I4/mmm CaO2(001) on P63mc Ru7B3(10-10), fit 2 by ML-r2SCAN+rVV10 -> shortest distance across 1.73 Å
Hf3CoGe2Al3 (P-62m) by ML-r²SCAN -> elastic constant (C44) 112.7 GPa